Surrogate-model predictions

According to ML-predicted HSE06, vacancy-mediated carbon diffusion in ZrO2 (P42/nmc) (tetragonal, on O's site, paired with a vacancy of O, charge +2) has an activation energy for migration of 1.47 eV.

According to ML-estimated r2SCAN, interstitial Hf atoms with charge +2 in GaAs (F-43m) (zinc-blende) has a migration barrier of 1.84 eV.

At the ML-r2SCAN level, mobile interstitial Zr in charge state 0 in Al2O3 (R-3c) (corundum) shows a migration barrier of 2.31 eV.

At the ML-r2SCAN level, Y atom at an interstitial site with charge +3 in C (diamond-cubic) shows a long-range migration barrier of 2.78 eV.

According to ML-predicted r2SCAN, As migration by the vacancy mechanism in Co (P63/mmc) (hcp, on Co's site, paired with a vacancy of Co) has a long-range migration barrier of 0.8 eV.

At the ML-r2SCAN level, O_int(+2) in wurtzite AlN shows a long-range migration barrier of 2.18 eV.

According to ML-estimated r2SCAN, Cu_int in charge state +3 in TiO2 (I41/amd) (anatase) has a hopping barrier for long-range diffusion of 1.07 eV.

According to surrogate HSE06, the Si_As-V_As pair in the 0 charge state in zinc-blende AlAs has an energy barrier for diffusion (excluding formation) of 2.55 eV.

According to ML-estimated r2SCAN, vacancy-assisted Mg on Si sites (with V_Si) in C54 TiSi2 has an activation energy for migration of 1.14 eV.

According to ML-HSE06, the Ge_Zn–V_Zn complex in charge state 0 in wurtzite ZnO has a long-range migration barrier of 1.72 eV.

At the surrogate r2SCAN level, C migration by the vacancy mechanism in Si2N2O (Cmc21) (orthorhombic, on N's site, paired with a vacancy of N, charge -2) shows a kinetic barrier to long-range diffusion of 4.33 eV.

At the estimated r2SCAN level, the Cr_N–V_N complex in TaN (WC-type) shows a long-range migration barrier of 4.7 eV.

According to ML-estimated HSE06, Ta on interstitial sites [+3] in CaF2 (fluorite-type) has a migration enthalpy of 2.47 eV.

At the surrogate HSE06 level, In-site W with an adjacent In vacancy with charge 0 in InP (zinc-blende) shows an energy barrier for diffusion (excluding formation) of 2.3 eV.

According to estimated r2SCAN, the +3 state of diffusing As interstitials in wurtzite BeO has a migration barrier of 2.22 eV.

At the ML-r2SCAN level, the -1 state of Cu on interstitial sites in HfO2 (monoclinic) shows a rate-limiting migration barrier of 1.89 eV.

According to ML-r2SCAN, Te migration by the interstitial mechanism in ZnS (F-43m) (zinc-blende, charge 0) has a migration barrier of 0.73 eV.

At the surrogate r²SCAN level, vanadium interstitial migration in SiO2 (silica) (P3_221) (α-quartz, 3+ charge state) shows a migration barrier of 0.55 eV.

At the estimated r2SCAN level, the -1 state of Sb_i in silicon shows a migration enthalpy of 0.84 eV.

At the ML-estimated HSE06 level, the +3 state of Cr in interstitial configuration in YF3 (Pnma) (orthorhombic) shows a migration barrier of 1.87 eV.

According to ML-predicted HSE06, the Cr interstitial in charge state +1 in SnO2 (rutile) has an activation energy for migration of 0.48 eV.

At the surrogate r2SCAN level, diffusing As interstitials, q = -1 in LiTaO3 (rhombohedral) shows an activation energy for migration of 0.73 eV.

According to ML-estimated r2SCAN, P migration by the interstitial mechanism in GeO2 (P3121) (α-quartz, charge +1) has a long-range migration barrier of 1.35 eV.

At the ML-r2SCAN level, mobile interstitial Nb [+2] in Cu2O (cuprite) shows a migration barrier of 0.81 eV.